Approximate values from a learned model for possibly hypothetical materials (not first-principles results).

crystal  space group  system  functional  work function Φ [eV]
TaRh2Pt  P4/mmm  (110) surface plane  ML-r²SCAN  4.37
Ti6Zn3Cu3Te10  P4/mmm  (110) surface plane  ML-r2SCAN+rVV10  4.29